Estimated by a model fitted to DFT

## HfZrO4 (HZO) (Pc), Na_Zr–Ta_Hf pair, ordered alloy
surrogate DFT-HSE06 results
remark: shallow levels aren't counted
(3-/4-) charge transition level above the VBM: 5.47 eV

## 2H-tungsten disulfide (P63/mmc), K_W–Mo_W pair
ML-estimated DFT-HSE06 results
E_bind for Fermi energy at the valence band edge (energy cost of separating the pair): 0.07 eV

## m-hafnium oxide, Ag_Hf–Si_Hf pair
estimated DFT-HSE06 results
remark: shallow levels aren't counted
(2-/3-) charge transition level above the VBM: 2.12 eV

## Si (silicon), Al_Si–Cl_i pair
ML-predicted DFT-HSE06 results
E_bind for (Al_Si-Cl_i)^{0} formed from Al_Si^{-} + Cl_i^{+} (energy cost of separating the pair): 1 eV

## ZrO2 (P42/nmc), Ru migration by the interstitial mechanism, tetragonal, charge +2
ML-estimated DFT-r2SCAN results
migration barrier: 2.67 eV

## GaSb (gallium antimonide), diffusion of Ga-site Na via Ga vacancies, q = +1
ML-predicted DFT-r2SCAN results
migration barrier: 1.64 eV

## CdTe (cadmium telluride), Br_Te–S_Te pair
surrogate DFT-HSE06 results
E_bind for neutral pair from neutral constituents (energy cost of separating the pair): 0.09 eV

## monoclinic gallium oxide, P_Ga–O_i pair
ML-DFT-HSE06 results
remark: shallow levels aren't counted
(2+/0) charge transition level above the VBM: 2.24 eV

## bixbyite indium oxide (Ia-3), B_In–Si_O pair
surrogate DFT-HSE06 results
remark: shallow levels aren't counted
(4+/2+) charge transition level above the VBM: 1.94 eV

## rhombohedral lanthanum aluminate, Cd_i diffusion, q = +2
surrogate DFT-r2SCAN results
migration barrier: 1.13 eV

## zinc-blende ZnS (F-43m), Si_Zn–Ni_i pair
estimated DFT-HSE06 results
E_bind for Fermi energy at the conduction band edge (energy cost of separating the pair): 0.6 eV

## GaN (gallium nitride), C_Ga–F_N pair
ML-predicted DFT-HSE06 results
E_bind for (C_Ga-F_N)^{+} formed from C_Ga^{+} + F_N^{0} (energy cost of separating the pair): 2.09 eV

## hafnon (hafnium silicate), La_Hf–Mg_Hf pair
estimated DFT-HSE06 results
remark: shallow levels aren't counted
(+/0) charge transition level above the VBM: 0.21 eV

## 4H-SiC (P63mc), Sc on Si's site next to Y on C's site
ML-DFT-HSE06 results
E_bind for (Sc_Si-Y_C)^{0} formed from Sc_Si^{-} + Y_C^{+} (energy cost of separating the pair): 1.46 eV

## SnO2 (P42/mnm), Fe migration by the vacancy mechanism, rutile, on Sn's site, paired with a vacancy of Sn, charge -3
estimated DFT-HSE06 results
migration barrier: 2.79 eV

## rutile (titanium dioxide), Te_O–C_i pair
ML-DFT-HSE06 results
remark: shallow levels aren't counted
(+/0) charge transition level below the CBM: 0.79 eV